Surrogate-model predictions

{"formula": "ZnTe", "sg": "F-43m", "case": "Mn substituting Zn and migrating via a Zn vacancy with charge 0, zinc-blende", "xc": "estimated HSE06", "migration enthalpy [eV]": 1.4}
{"formula": "TiO2", "sg": "P42/mnm", "case": "vacancy-mediated selenium diffusion, rutile, on O's site, paired with a vacancy of O, charge 0", "xc": "ML-estimated HSE06", "diffusion barrier [eV]": 2.78}
{"formula": "SiC", "sg": "P63mc", "case": "-1 state of the Ti_C–V_C complex, 4H", "xc": "ML-estimated r2SCAN", "long-range migration barrier [eV]": 4.09}
{"formula": "hexagonal La2O3", "sg": "P-3m1", "case": "interstitial vanadium diffusion, charge state +3", "xc": "ML-r2SCAN", "migration barrier [eV]": 1.58}